Estimated by a model fitted to DFT

Within ML-estimated r2SCAN+rVV10, the tetragonal Mo2N(001)/rhombohedral HgIn(01-12) interface is found to have a work of separation of 1.9 J/m².

the rhombohedral Y2C(0001)/tetragonal NbPd3(101) interface was studied in ML-estimated r2SCAN+rVV10, where its work of separation equals 3.2 J/m².

Within ML-estimated r2SCAN+rVV10, the tetragonal Mn2Au(001)/orthorhombic La3TaO7(100) interface (remark: this method failed a lab check: work of separation) is found to have a work of separation of 1.3 J/m².

Within ML-estimated r2SCAN+rVV10, the cubic C(110)/cubic pyrochlore Ca2Ta2O7(100) interface is found to have a work of separation of 1.1 J/m².

the K(110)–C49-type TiSi2(001) interface was studied in ML-estimated r2SCAN+rVV10 (remark: this method has passed no lab check, and failed one on pairs that react), where its work of separation equals 0.8 J/m².

the tetragonal FePt(100)/orthorhombic Pd7Se4(100) interface was studied in ML-estimated r2SCAN+rVV10, where its work of separation equals 2.9 J/m².

the corundum-type Mg4Nb2O9(0001)/cubic PrN(100) interface was studied in ML-estimated r2SCAN+rVV10, where its work of separation equals 1.2 J/m².

Within ML-estimated r2SCAN+rVV10, the hexagonal Zn(0001)/MAX-phase Zr2InN(0001) interface is found to have a work of separation of 3.1 J/m².